trilithium heptaphosphide (Li₃P₇) (P2₁2₁2₁, orthorhombic), Se replacing P (Se_P) by ML-r2SCAN with HSE06 band edges (remark: further charges may be stable) => charge-state transition level (0/−1) referenced to the VBM 1.61 eV
Ta2Pd3Se8 (Pbam), F on Se's site by ML-r2SCAN with HSE06 band edges (remark: further charges may be stable) => charge-state transition level (0/−1) referenced to the VBM 1.11 eV
aluminum molybdenum oxide Al₂Mo₂O₉ (P1̄, triclinic), H interstitial (Hᵢ) by ML-DD-RSH-CAM (remark: further charges may be stable) => charge-state transition level (0/−1) referenced to the VBM 6.13 eV
calcium dihydrogen diphosphate (CaH₂P₂O₇) (C2/c, monoclinic), N replacing O (N_O) by ML-r2SCAN with HSE06 band edges (remark: further charges may be stable) => charge-state transition level (0/−1) referenced to the VBM 2.68 eV
strontium dialuminate (SrAl₄O₇) (C2/c, monoclinic), Li replacing Sr (Li_Sr) by ML-hybrid DFT (HSE06) (remark: further charges may be stable) => charge-state transition level (0/−1) referenced to the VBM 0.72 eV
Cu2In2SeS3 (C2), F on S's site by ML-r2SCAN with HSE06 band edges (remark: further charges may be stable) => charge-state transition level (0/−1) referenced to the VBM 1.07 eV
zirconium trisulfide (ZrS₃) (Cmcm, orthorhombic), H replacing S (H_S) by ML-hybrid DFT (HSE06) (remark: further charges may be stable) => charge-state transition level (0/−1) referenced to the VBM 1.37 eV
yttrium tungsten nitride YWN₃ (C2/c, monoclinic), Ta replacing W (Ta_W) by ML-hybrid DFT (HSE06) (remark: further charges may be stable) => charge-state transition level (0/−1) referenced to the VBM 0.58 eV
strontium molybdate (SrMoO₄) (I4₁/a, tetragonal), Li replacing Sr (Li_Sr) by ML-r2SCAN with HSE06 band edges (remark: further charges may be stable) => charge-state transition level (0/−1) referenced to the VBM 1.11 eV
lanthanum scandium sulfide La₃ScS₆ (Pnnm, orthorhombic), H interstitial (Hᵢ) by ML-hybrid DFT (HSE06) (remark: further charges may be stable) => charge-state transition level (0/−1) referenced to the VBM 1.46 eV
lutetium chromium indium sulfide Lu₂CrInS₄ (Ama2, orthorhombic), Mg replacing Lu (Mg_Lu) by ML-DD-RSH-CAM (remark: further charges may be stable) => charge-state transition level (0/−1) referenced to the VBM 0.24 eV
SrCuScTe2S (Cmcm), S on Sr's site by ML-DD-RSH-CAM (remark: further charges may be stable) => charge-state transition level (0/−1) referenced to the VBM 0.48 eV
strontium sulphide (SrS) (P6₃/mmc, hexagonal), B replacing S (B_S) by ML-r2SCAN+rVV10 with HSE06 band edges (remark: further charges may be stable) => charge-state transition level (0/−1) referenced to the VBM 2.25 eV
ErOF (P21/c), N on Er's site by ML-DD-RSH-CAM (remark: further charges may be stable; 4f levels left out) => charge-state transition level (0/−1) referenced to the VBM 4.67 eV
Ag2GaAlS4 (I-4), Ag vacancy by ML-hybrid DFT (HSE06) (remark: further charges may be stable) => charge-state transition level (0/−1) referenced to the VBM 0.16 eV
HfBaSi₃O₉ (P6̄c2, hexagonal), Mn replacing Hf (Mn_Hf) by ML-hybrid DFT (HSE06) (remark: further charges may be stable) => charge-state transition level (0/−1) referenced to the VBM 2.19 eV